ML estimates (not calculations).

According to ML-r2SCAN+rVV10, Be₂PdBr₆ (C2/m) has a magnetic moment of 0.00 μB per atom.
At the ML-r2SCAN+rVV10 level, Tl₂InPaTe₄ (P2/m) shows a cohesive energy per atom of 3.6 eV per atom.